# Learned estimates of DFT results for known or invented materials (not first-principles results)

We ran ML-r2SCAN meta-GGA on the (100) facet of vanadium silver germanide (V6AgGe) (Pm-3, no. 200) and found that its ΔE_O* (r2SCAN) is -2.99 eV.
When the (100) facet of hafnium tantalum selenide (Hf2TaSe4) (Fd-3m, no. 227) is calculated with ML-BEEF-vdW, on RPBE's structures, the ΔE_ads of H* (DFT, BEEF-vdW) is -0.39 eV.
We ran ML-r2SCAN meta-GGA on the (110) facet of yttrium nickel silicide (YNi5Si3) (Cmcm, no. 63) and found that its ΔE_Cl* (r2SCAN) is -2.29 eV.
We ran an ML model of the study of adsorption in HSE06+D4 (starting from r2SCAN's structures) on the (111) facet of zirconium nickel nitride (Zr4Ni2N) (Fd-3m, no. 227) and found that its E_ads of CO (HSE06+D4) is -3.49 eV.
We ran ML-RPBE on the (10-14) facet of RbAlO2 (rubidium aluminate) (R-3m, no. 166) and found that its ΔE_ads(OH) at the RPBE level is 1.02 eV.
We ran ML-RPBE on the (10-1) GeIrS3 surface (P21/m, no. 11) and found that its ΔE_ads(OH) at the RPBE level is 0.71 eV.
We ran an ML model of the study of adsorption in HSE06+D4 (starting from r2SCAN's structures) on the (211) surface of Th5TeSe4 (P21/m) and found that its fluorine adsorption energy E_ads at the HSE06-D4 level is -2.65 eV.
When the (100) facet of Dy-Mn compound Dy6Mn23 (Fm-3m, no. 225) is calculated with ML-r2SCAN meta-GGA, the ΔE_C* (r2SCAN) is 0.65 eV.
When the (110) facet of zinc silicide (ZnSi) (C2221, no. 20) is calculated with an ML model of the study of adsorption in HSE06 (starting from r2SCAN's structures), the HSE06 ΔE_ads(F) is -0.89 eV.
When the (001) surface of Y5Ni8B6N7 (I4/mmm) is calculated with an ML model of the study of adsorption in HSE06 (starting from r2SCAN's structures), the CO adsorption energy (HSE06) is -0.86 eV.
We ran ML-RPBE on the (100) surface of LaNi9Si2 (I41/amd) and found that its RPBE adsorption energy of O is -0.90 eV.
We ran an ML model of the study of adsorption in HSE06+D4 (starting from r2SCAN's structures) on the (001) surface of P3S4 (C2/m) and found that its hydrogen adsorption energy E_ads at the HSE06-D4 level is 0.58 eV.
When the (0001) facet of Mg-Fe compound MgFe (R-3m, no. 166) is calculated with ML-r2SCAN meta-GGA, the ΔE_H* (r2SCAN) is -0.41 eV.
We ran an ML model of the study of adsorption in HSE06 (starting from r2SCAN's structures) on the (103) surface of FePd5 (P4/mmm) and found that its HSE06 ΔE_ads(F) is -0.13 eV.
When the (010) facet of zirconium titanium carbide (Zr9Ti3C11) (Cm, no. 8) is calculated with ML-r2SCAN meta-GGA, the ΔE_H* (r2SCAN) is -1.27 eV.
We ran an ML model of the study of adsorption in HSE06 (starting from r2SCAN's structures) on the (11-23) facet of scandium zirconium tin carbide (ScZr3Sn2C2) (P3m1, no. 156) and found that its HSE06 ΔE_ads(N) is -1.59 eV.